Machine-learning estimates, not calculations

Task: estimate the ML-predicted r²SCAN+rVV10 result for Na2S(111) [Fm-3m] on ZnS(100) [F-43m].
Answer: work of separation 0.73 J m-2

Task: estimate the ML-predicted r²SCAN+rVV10 result for Fddd TiGe2(111) on R32 Ni3S2(10-11).
Answer: work of separation 1.34 J m-2

Task: estimate the ML-predicted r²SCAN+rVV10 result for NbB2(0001) [P6/mmm] on Pd7Se4(110) [P21212].
Answer: work of separation 4.05 J m-2

Task: estimate the ML-predicted r²SCAN+rVV10 result for YGe3(010) [Cmcm] on MoN(10-10) [P63mc].
Answer: work of separation 2.65 J m-2

Task: estimate the ML-predicted r²SCAN+rVV10 result for ZrRh3(111) [Pm-3m] on Hf3Al3C5(0001) [P63/mmc].
Answer: work of separation 4.06 J m-2

Q: What does ML-predicted r²SCAN+rVV10 give for ThTe(110) [Pm-3m] on NbRh3(111) [Pm-3m]?
A: The work of separation is 3.13 J m-2.

Task: estimate the ML-predicted r²SCAN+rVV10 result for Pm-3m HoRh(110) on Pnma LaInO3(001) (remark: this method failed a lab check: work of separation).
Answer: work of separation 2.61 J m-2

Task: estimate the ML-predicted r²SCAN+rVV10 result for NbIr3(111) [Pm-3m] on Co2Si(001) [Pnma].
Answer: work of separation 4.73 J m-2

Task: estimate the ML-predicted r²SCAN+rVV10 result for Fm-3m ScS(100) on P63/mmc Pt2B(10-10).
Answer: work of separation 2.3 J m-2

Task: estimate the ML-predicted r²SCAN+rVV10 result for SrMg(110) [Pm-3m] on LaCd(100) [Pm-3m].
Answer: work of separation 1.27 J m-2

Task: estimate the ML-predicted r²SCAN+rVV10 result for Ti3Al(10-10) [P63/mmc] on MgV2O6(10-1) [C2/m] (remark: this method failed a lab check: work of separation).
Answer: work of separation 3.78 J m-2

Task: estimate the ML-predicted r²SCAN+rVV10 result for AgLaOS(102) [P4/nmm] on Sb2Se3(100) [Pnma].
Answer: work of separation 0.62 J m-2